Estimated by a model fitted to DFT

The C_O-Ga_Al pair in θ-Al2O3 (C2/m) was studied in ML-predicted HSE06, where its binding energy (positive if they attract) (C_O(0) + Ga_Al(0) → C_O–Ga_Al(0)) equals 0.15 eV.